Surrogate-model predictions

With ML-estimated r²SCAN+rVV10, we obtain for the Sc (0001)/TiAl-terminated antiperovskite-structured Ti3AlN (001) interface (remark: this method has passed no lab check, and failed one on pairs that react) an ideal work of separation of 3 J/m2.
Calculations on hexagonal MoP (10-10) on cubic SiC2N4 (110) with ML-estimated r²SCAN+rVV10 (remark: this method failed a lab check: work of separation) yield an ideal work of separation of 0.5 J/m2.
With ML-estimated r²SCAN+rVV10, we obtain for the Sr (001)/molybdenum disilicide-structured MoSi2 (001) interface (remark: this method has passed no lab check, and failed one on pairs that react) an ideal work of separation of 2.1 J/m2.
Calculations on cubic LaZn (110) on tetragonal SnO2 (100) with ML-estimated r²SCAN+rVV10 (remark: this method failed a lab check: work of separation) yield an ideal work of separation of 3.4 J/m2.